README: all listed values are machine-learned estimates of what the stated method would give and should not be cited as calculations or measurements. Some random noise has been added.

Evaluating the segregation energy (negative when the best interface site is more stable than a site inside the semiconductor) for interstitial nickel at the interface that Si (111) forms with Re (remark: an idealized interface) with ML-predicted r²SCAN gives -1.8 eV.
What does ML-predicted r²SCAN give for the interface segregation energy (lowest-energy interface site minus semiconductor bulk site) of a single carbon interstitial at the interface of Si (110) with an overlayer of EuSi₂ (remark: an idealized interface)? -3.12 eV.
Within ML-predicted r²SCAN, the bulk-to-interface transfer energy (dopant energy at the best interface site minus that in the semiconductor) for interstitial chlorine placed at the ScRh-on-Si (100) interface (remark: an idealized interface) comes to -1.9 eV.
With ML-predicted r²SCAN, the segregation energy for bismuth occupying one Si site at the buried interface of Ir (fcc)-covered Si (110) (remark: an idealized interface) is -1.4 eV.
For the segregation energy (best interface site versus semiconductor bulk, negative values favour pile-up) for a single gold interstitial at the plane of contact between Rh₂Ge and Ge (111) (remark: an idealized interface), the ML-predicted r²SCAN value is about -2.0 eV.
Q: What is the ML-predicted r²SCAN segregation energy (final minus initial energy as the dopant leaves the semiconductor interior for the best interface site) for a single manganese interstitial at the Ge (110) face beneath a layer of WSi₂ (MoSi2 type) (remark: an idealized interface)? A: -3.2 eV.
The short answer is that the ML-predicted r²SCAN segregation energy (final minus initial energy as the dopant leaves the semiconductor interior for the best interface site) for a single selenium atom replacing Ge at the boundary between Ge (111) and a film of Gd₅Si₃ (relaxed from COD 1533596) (remark: an idealized interface) is -4.3 eV.
The entry for the germanium-on-Si substitution at the boundary between Si (111) and a film of Mo₃Si (remark: an idealized interface) records the ML-predicted r²SCAN segregation energy as 0.10 eV.
The value we adopt for the ML-predicted r²SCAN segregation energy of the Mo/Si (111) interface with an interstitial zinc atom (remark: an idealized interface) is about -1.85 eV.
Applied to germanium on the Si sublattice at the buried interface of NiGe-covered Si (110) (remark: an idealized interface), ML-predicted r²SCAN gives the interface segregation energy as 0.06 eV.
Property: segregation energy (dopant energy at the best interface site minus that inside the semiconductor); system: the P_Ge substitutional defect at the plane of contact between CoSi₂ (fluorite type) and Ge (111) (remark: an idealized interface); ML-predicted r²SCAN value: -1.61 eV.
In the ML-predicted r²SCAN description of a single tantalum interstitial placed at the Ta₂Si-on-Si (100) interface (remark: an idealized interface), the segregation energy per dopant atom is -2.09 eV.
Evaluating the interface segregation energy (lowest-energy interface site minus semiconductor bulk site) for the Nb₀.₉Ti₀.₁O₂.₄₅/SiGe (100) interface with a single indium atom replacing Si (remark: an idealized interface; a learned potential made the glass) with ML-predicted r²SCAN gives about -0.1 eV.
In the case of the copper interstitial placed at the YGe (CrB type)-on-Si (110) interface (remark: an idealized interface), the best-site segregation energy (interface minus semiconductor interior) from ML-predicted r²SCAN is about -1.48 eV.
Note that the ML-predicted r²SCAN segregation energy (best interface site versus semiconductor bulk, negative values favour pile-up) for the tantalum interstitial at the boundary between Si (110) and a film of TiPt₈ (remark: an idealized interface) is -1.9 eV.
With ML-predicted r²SCAN, the segregation energy per atom (most stable interface position minus a position inside the semiconductor) for the tin-on-Si substitution placed at the Ta₅Si₃-on-SiGe (100) interface (remark: an idealized interface) is -0.43 eV.
At the ML-predicted r²SCAN level, the dopant segregation energy for an interstitial niobium atom sitting between the V₃Ir film and the Si (100) surface (remark: an idealized interface) is -2.8 eV.
